# Output of a DFT surrogate for materials that may not exist

## Si0.15625Ge0.84375/Si0.75Ge0.25 on Si0.75Ge0.25(001)
ML-HSE06 + spin-orbit coupling results
predicted band gap of Si0.75Ge0.25: 1.01 eV

## Zn0.1875Cd0.8125Te/Zn0.5Cd0.3125Mg0.1875Te on InP(001)
ML-HSE06 + spin-orbit coupling results
predicted band gap of Zn0.5Cd0.3125Mg0.1875Te: 1.68 eV

## MgS/Si1−xSnx (x = 0.09375) on Si0.21875Ge0.78125(001)
ML-HSE06 + spin-orbit coupling results
predicted band gap of Si0.90625Sn0.09375: 0.85 eV

## In0.25Al0.4375Ga0.3125As0.5P0.5/InxAl1−xP (x = 0.375) on GaAs(001)
ML-HSE06 + spin-orbit coupling results
predicted band gap of In0.375Al0.625P: 2.14 eV

## GaAs/In0.4375Al0.5Ga0.0625P on Si0.25Ge0.75(001)
ML-HSE06 + spin-orbit coupling results
predicted band gap of In0.4375Al0.5Ga0.0625P: 2.13 eV

## InxAl1−xN (x = 0.125)/AlxGa1−xN (x = 0.5625) on ZnO(0001)
ML-HSE06 + spin-orbit coupling results
predicted band gap of Al0.5625Ga0.4375N: 3.86 eV

## InxGa1−xAs (x = 0.1875)/InxAl1−xAs (x = 0.6875) on GaAs(001)
ML-HSE06 + spin-orbit coupling results
predicted band gap of In0.6875Al0.3125As: 1.07 eV

## InxAl1−xAs (x = 0.5625)/In0.75Ga0.25As0.4375P0.5625 on GaAs(001)
ML-HSE06 + spin-orbit coupling results
predicted band gap of In0.75Ga0.25As0.4375P0.5625: 1.10 eV

## InAs1−xPx (x = 0.3125)/AlAs1−xSbx (x = 0.6875) on InAs(001)
ML-HSE06 + spin-orbit coupling results
predicted band gap of AlAs0.3125Sb0.6875: 1.39 eV

## CdS1−xTex (x = 0.25)/In0.75Al0.25As0.4375P0.5625 on InAs(001)
ML-HSE06 + spin-orbit coupling results
predicted band gap of In0.75Al0.25As0.4375P0.5625: 1.04 eV

## AlAs/Al0.4375Ga0.5625As on GaAs0.875P0.125(001)
ML-HSE06 + spin-orbit coupling results
predicted band gap of Al0.4375Ga0.5625As: 1.92 eV

## InAs1−xPx (x = 0.625)/In0.125Ga0.875As0.125Sb0.875 on In0.375Al0.625As(001)
ML-HSE06 + spin-orbit coupling results
predicted band gap of In0.125Ga0.875As0.125Sb0.875: 0.500 eV